Machine-learning estimates, not calculations

With surrogate hybrid DFT (HSE06), we obtain for a complex of the C vacancy and a native Si interstitial in beta-silicon carbide a binding energy (positive if bound) for V(C)^0 + Si(i)^0 ⇌ (V(C)–Si(i))^0 of 4.41 eV. Calculations on a complex of a Li interstitial defect and a native Si interstitial in silicon (Si) with estimated hybrid DFT (HSE06) yield a binding energy (positive if bound) for Li(i)^+1 + Si(i)^-1 + e⁻ ⇌ (Li(i)–Si(i))^-1 of 1.42 eV. Calculations on a complex of Hf-site Cu and Hf-site Mg in monoclinic hafnia [P21/c] with ML-predicted hybrid DFT (HSE06) yield a binding energy (positive if bound) for Cu(Hf)^-1 + Mg(Hf)^-2 ⇌ (Cu(Hf)–Mg(Hf))^-3 of 0.23 eV. With ML-estimated hybrid DFT (HSE06), we obtain for a complex of N-site Se and the Al vacancy in aluminum nitride (AlN) a binding energy (positive if bound) for Se(N)^+1 + V(Al)^+1 + h⁺ ⇌ (Se(N)–V(Al))^+3 of 3.78 eV. With ML-predicted hybrid DFT (HSE06), we obtain for a complex of Si-site P and a H interstitial defect in quartz (silica) [P3221] a binding energy (positive if bound) for P(Si)^+1 + H(i)^-1 ⇌ (P(Si)–H(i))^0 of 2.45 eV. With ML-predicted hybrid DFT (HSE06), we obtain for a complex of O-site F and a Ni interstitial defect in bixbyite indium(III) oxide [Ia-3] a binding energy (positive if bound) for F(O)^+1 + Ni(i)^0 ⇌ (F(O)–Ni(i))^+1 of 0.14 eV. With estimated hybrid DFT (HSE06), we obtain for a complex of Si-site Sn and a vanadium interstitial defect in β-silicon nitride [P63/m] a binding energy (positive if bound) for Sn(Si)^-2 + vanadium(i)^+1 ⇌ (Sn(Si)–vanadium(i))^-1 of 2.49 eV. With ML-estimated hybrid DFT (HSE06), we obtain for a complex of O-site N and O-site N in rutile tin dioxide [P42/mnm] a binding energy (positive if bound) for N(O)^0 + N(O)^+3 ⇌ (N(O)–N(O))^+3 of 3.35 eV.